According to ML-r2SCAN, the interface between crystalline Hf3MoN4 and amorphous Al2O3, interfacial oxygen 2 nm⁻² (remark: a learned potential made the glass) has an unrelaxed work of separation of 3.93 J/m².

At the ML-r2SCAN level, CaGa4O7 in C2/c, #15 shows a low-frequency dielectric constant of 9.2.

At the ML-r2SCAN level, Ba4Au2In in Cmmm shows a B_0 of 22.1 GPa.

According to ML-r2SCAN, AgAsOH4 in P21/c has a predicted band gap of 1.96 eV.

At the ML-r2SCAN level, HfPdSn in F-43m (remark: without LO-TO splitting) shows a highest phonon wavenumber at q = 0 (without LO–TO splitting) of 183 cm-1.

According to ML-r²SCAN with hybrid band edges, the 1L-WSe2/amorphous Ta0.8Sn0.2N1.07 interface (remark: a learned potential made the glass; this method failed a lab check) has a conduction-band offset ΔE_c (barrier for electrons) of 0.41 eV.

According to ML-r²SCAN+rVV10, the CsAsP2Se7 (100) surface in C2, #5 has an ionization potential (IP) of 5.32 eV.

At the ML-r2SCAN level, the perovskite CdTiO3 (012) surface in Pnma, #62 shows a γ_surf of 1.09 J/m².

At the ML-r²SCAN+rVV10 with HSE06 band edges level, K3OI (100) deposited on GeS (001) shows a hole barrier from the film into the substrate of -0.71 eV.

According to ML-r2SCAN, Ra3CoNb2O9 in P-3m1, #164 has a m_e* of 1.37 m0.

At the ML-r2SCAN level, the Ga2GeTe (120) surface in Pmn21, #31 shows a chlorine adsorption energy calculated with the r²SCAN functional of -0.93 eV.

According to ML-r²SCAN+rVV10, the VPS4 homobilayer (remark: this method failed a lab check) has a separation work of 0.246 J/m².

At the ML-HSE06 level, C8N4S3 in P21/c shows a predicted band gap of 1.94 eV.

At the ML-HSE06 + SOC level, the GaSb–Hg0.0625Mg0.9375Se heterointerface, pseudomorphic on AlAs0.25Sb0.75(001) (remark: this method failed a lab check) shows a hole barrier from the first layer into the second layer of 2.20 eV.

At the ML-r²SCAN+rVV10 level, a-SnBTeOx (Sn:B:Te = 59:32:9) (remark: a learned potential made the glass) shows a formation energy per atom (E_form) of -1.87 eV per atom.

According to ML-r2SCAN, CdIn2GeN4 in I-42m, #121 has an ε_inf of 7.60.